ML estimates:

When YBe₂CoTeS₄ in P1, triclinic is calculated with ML-r2SCAN, the isotopically pure average lattice thermal conductivity at 300 K (r2SCAN, BTE) is 3.3 W m⁻¹ K⁻¹.
When the (101̄) ZrTi₅C₃ surface in C2/m, monoclinic is calculated with ML-r2SCAN, the E_surf is 2.41 J/m².